Within ML-r²SCAN, the (101) surface of MgZn2MoN4 (I-42m) is found to have a surface energy of 1.7 J/m².
Bi1 In9 Mg2 (P4/mmm) was studied in ML-r²SCAN, where its estimated E<sub>g</sub> equals 0.0 eV.
Within ML-r²SCAN, the (001) surface plane of Fe1 Ga3 O10 Po2 (P2<sub>1</sub>/c) is found to have an ionization potential (IP) of 5.7 eV.
Within ML-r²SCAN, amorphous Zr<sub>0.49</sub>C<sub>0.35</sub>H<sub>0.16</sub> (density 2.418 g/cm³) (remark: a learned potential made the glass) is found to have a low-frequency dielectric constant of 17.